ML-r2SCAN with HSE06 band edges predicts that a RhIn/Ge(001) Schottky junction (remark: this method failed a lab check) has an electron barrier of 0.6 eV. ML-r2SCAN with HSE06 band edges predicts that an YPt2/AlGaN2(000-1) Schottky junction (remark: this method failed a lab check) has an electron barrier of 1.4 eV. ML-r2SCAN with HSE06 band edges predicts that a Ti3Au/CdS(10-10) Schottky junction (remark: this method failed a lab check) has an electron barrier of 0.1 eV. ML-r2SCAN with HSE06 band edges predicts that a LaSe/AlGaSb2(110) Schottky junction (remark: this method failed a lab check) has an electron barrier of 0.6 eV. ML-r2SCAN with HSE06 band edges predicts that an AuPb3/O-terminated diamond(111) Schottky junction (remark: this method failed a lab check) has an electron barrier of 4.0 eV. ML-r2SCAN with HSE06 band edges gives VPd2 on 4H-SiC(0001) (remark: this method failed a lab check) an electron barrier of 1.5 eV. ML-r2SCAN with HSE06 band edges gives a Cu2Sb/Si(001) Schottky junction (remark: this method failed a lab check) an electron barrier of 0.5 eV. ML-r2SCAN with HSE06 band edges gives a HfRh/Ga2AsP(110) Schottky junction (remark: this method failed a lab check) an electron barrier of 1.0 eV. ML-r2SCAN with HSE06 band edges predicts that a RhO2/AlN(000-1) Schottky junction (remark: this method failed a lab check) has an electron barrier of 4.1 eV. ML-r2SCAN with HSE06 band edges gives a Cr3Ga/AlN(0001) Schottky junction (remark: this method failed a lab check) an electron barrier of 2.3 eV. ML-r2SCAN with HSE06 band edges predicts that Mg2Er on 6H-SiC(0001) (remark: this method failed a lab check; 4f levels left out) has an electron barrier of 1.0 eV. ML-r2SCAN with HSE06 band edges predicts that a Pd3P/Ge(111) Schottky junction (remark: this method failed a lab check) has an electron barrier of 0.6 eV.